Estimates, from a fitted model

Columns: ML-estimated formation enthalpy [eV atom⁻¹]; ML-estimated melting point [K]
Ti6CaO13 -3.32 1843
orthorhombic NbBi3O7 (No. 63) -1.78 1401
Ag3Ti2Fe3O10 -1.84 1383
MoCoY2Ba2O9 -2.96 1749
Cs2AgLaCl6 -2.19 935
Br3Lu -2.12 1227
Ag3P5 -0.07 1046
MgBe13 -0.03 1655
KEu2TaCl12 -2.08 749
TbSCl -2.48 1461
PC 0.12 1366
PbK2Cl6 -1.51 671
CuSeO4 -0.82 854
tetragonal Cs2CuCl3.41Br0.59 (No. 139) -1.67 687
Ta9YN16 -1.20 2267
hexagonal Sr5Al3 (No. 193) -0.19 991
MoNaO4 -2.00 852
Cl3N 0.09 192
Cd4TiN4 -0.23 1402
MnBO4 -1.92 1038
In0.7Pd1.3 -0.58 1419
Ge(Cr3S4)2 -0.81 1501
Cs3P5O9 -2.22 754
Mn(SeH)2 -0.38 722